Values estimated by a neural network for materials that may not exist

Compound  Symmetry  Case  Functional  Remark  Result
ML GeSe/Sb(0001)  -  -  ML-r²SCAN+rVV10 with HSE06 band edges  this method failed a lab check  electron barrier 1.05 eV
amorphous Ta-Zn-Y-O-N (cation ratio Ta:Zn:Y = 60:34:6, N/(N+O) = 0.64)  -  -  ML-r²SCAN+rVV10  a learned potential made the glass  Young's modulus 127 GPa
Ru2MnMo  Fm-3m  (210) surface  ML-r2SCAN  -  work function 4.24 eV
Zr5Sb2Se4 bilayer  -  -  ML-r²SCAN+rVV10  this method failed a lab check  work of separation 0.403 J/m²
Cu2HfMg  Fm-3m  -  ML-BEEF-vdW  -  predicted band gap 0.00 eV
Au(111) (Fm-3m) on Ga2AsP(100) (P-4m2) [zincblende (110)]  -  -  ML-r²SCAN+rVV10  this method failed a lab check  work of separation 1.37 J/m²
Rb3AlSe3  C2/m  neutral Se vacancy, Se-rich  ML-r2SCAN  -  formation energy 3.72 eV
Ba3AsO2N2H  C2/c, no. 15  -  ML-HSE06  -  predicted band gap 3.67 eV
ThNb4Si2  Cmmm, no. 65  (021) surface  ML-r2SCAN  -  work function 3.66 eV
LiMo2(PO4)3  C2  -  ML-r²SCAN+U  -  mean electron effective mass 9.0 electron masses
Mn9Au31  P4/m, no. 83  Mn/Au site exchange, charge: 0  ML-r2SCAN  -  energy to exchange two nearby atoms 0.08 eV
Ba6RhRu2Ni  R3, no. 146  -  ML-r2SCAN  -  plasma frequency 1.88 eV